ML estimates for possibly hypothetical materials:

crystal	functional	remark	energy of formation (E_form) [eV per atom]
a-(SiO2)0.762(Al2O3)0.19(SrO)0.048	ML-DFT-r2SCAN	a learned potential made the glass	-2.99
amorphous As95Ti5 oxide	ML-DFT-r2SCAN	a learned potential made the glass	-1.83
a-Si27Se73 (at.%)	ML-r²SCAN+D3	a learned potential made the glass	-0.31
a-Ge8As12Te80 (at.%)	ML-r²SCAN+D3	a learned potential made the glass	0.11
amorphous Sr47Si41Al12 oxide	ML-DFT-r2SCAN	a learned potential made the glass	-3.18
amorphous Ga48Ge48Te4	ML-r²SCAN+D3	a learned potential made the glass	-0.28
a-(SiO2)0.605(Sc2O3)0.163(TiO2)0.233	ML-DFT-r2SCAN	a learned potential made the glass	-3.13
amorphous As52Ge13Se35	ML-r²SCAN+D3	a learned potential made the glass	0.00
amorphous As22Ge18Se28Te32	ML-r²SCAN+D3	a learned potential made the glass	0.00
a-(GeO2)0.68(MgO)0.32	ML-DFT-r2SCAN	a learned potential made the glass	-2.32
a-(Al2O3)0.333(SrO)0.44(SiO2)0.227	ML-DFT-r2SCAN	a learned potential made the glass	-3.18
a-Si15As10Sb21Se54 (at.%)	ML-r²SCAN+D3	a learned potential made the glass	-0.22
a-(Sc2O3)0.508(SiO2)0.462(La2O3)0.031	ML-DFT-r2SCAN	a learned potential made the glass	-3.42
amorphous Al62Ta26S12 oxide	ML-DFT-r2SCAN	a learned potential made the glass	-2.99
a-Ge28S72 (at.%)	ML-r²SCAN+D3	a learned potential made the glass	-0.22
a-Si0.66Ta0.34O1.83N0.23	ML-DFT-r2SCAN	a learned potential made the glass	-2.67
a-Al13Ge28Te52Se7 (at.%)	ML-r²SCAN+D3	a learned potential made the glass	-0.12
a-Si0.45Ta0.42Y0.08Al0.05O1.28N0.58	ML-DFT-r2SCAN	a learned potential made the glass	-2.33
a-Ta0.43Al0.36Si0.21O1.48N0.37	ML-DFT-r2SCAN	a learned potential made the glass	-2.56
a-Si12Sb33Se39S16 (at.%)	ML-r²SCAN+D3	a learned potential made the glass	-0.26
non-crystalline Ge17.5Ti10Y9.7O49.7N13.2	ML-DFT-r2SCAN	a learned potential made the glass	-2.41
a-Ge16Te34Se50 (at.%)	ML-r²SCAN+D3	a learned potential made the glass	-0.03
amorphous La97Mg3 oxide	ML-DFT-r2SCAN	a learned potential made the glass	-3.24
amorphous Ge84Al9La7 oxide	ML-DFT-r2SCAN	a learned potential made the glass	-2.29